These notes report only estimates from a machine-learned model of what the named methods would give, not calculations or measurements. Some random noise has been added.

The entry for Mo2B (relaxed from COD 1511240) on Si(100) with a single Ti interstitial at the interface (remark: an idealized interface) records the surrogate r²SCAN segregation energy (energy change on moving the dopant from inside the semiconductor to its most stable interface site) as -1.8 eV.
The E$_{b}$ (neutral defects, energy cost of separating the pair) for a vanadium substitutional on Ge next to interstitial H in zinc-blende Si$_{0.5}$Ge$_{0.5}$ (an ordered alloy), according to surrogate HSE, is 1.9 eV.
When one Mo atom adsorbed on the sheet and one Cr atom adsorbed on the sheet in adjacent positions in the 1L-MoTe2 lattice is treated with surrogate HSE, the complex binding energy (sum of the two neutral formation energies minus that of the neutral pair) is -0.1 eV.
What does surrogate r2SCAN+rVV10 give for the relaxed adhesion energy (work per area to split the interface, minimized over which surface keeps the impurity) of Na(110) on ZrO2(111) (baddeleyite structure) with 1.3e15 atoms/cm² of F trapped beneath the film (remark: this method failed a lab check: a work of adhesion's change between two substrates)? 1.2 J/m2.
The segregation energy that surrogate r²SCAN assigns to the Sn_Ge substitutional defect at the Ge(111) face beneath a layer of Ru2P (remark: an idealized interface) is -0.4 eV.
